Formula  Symmetry  System  Functional  Remark  Result
AsF6SnTl  P3  -  ML-r²SCAN and r²SCAN+rVV10  -  static k value 16.2
Al21Co3O39SbSc  Pna21  -  ML-r²SCAN  -  CBM effective mass 19.0 m₀
AlCdIO6  P-31c  -  ML-r²SCAN  -  E_f -1.45 eV atom⁻¹
Ga2InN3  Cmc21  point defect O_N  ML-HSE06  further charges may be stable  E(+/0) - E_VBM 2.16 eV